Estimates, from a fitted model

For each compound: ML-estimated phonon thermal conductivity [W/(m K)]; ML-estimated linear thermal expansion coefficient [10⁻⁶/K]
BaP4Se2 | 1.45 14
V$_6$Co$_2$Ta$_2$Si$_7$ | 10.2 9
AlCsS$_2$ | 1.38 23
Bi$_5$NiSr$_3$ | 0.81 19
Er(ScS2)3 | 2.96 11
SrPPt2.31Pd0.69 | 2.25 12
Bi$_2$EuZn$_2$ | 1.92 16
Pb$_{0.9}$Sn$_{0.1}$S | 1.04 21
SbSe | 0.68 18
MgSr$_2$P$_2$ | 2.28 13
MgS$_{0.51}$Se$_{0.49}$ | 7.4 15
SnNiF (No. 216) | 4.09 15
BaCu2Y2 | 1.91 17
LuNi$_{0.8}$Fe$_{0.2}$Sb | 3.21 12
Sr$_{0.846}$Eu$_{0.094}$Fe$_4$Sb$_{12.08}$ | 1.63 14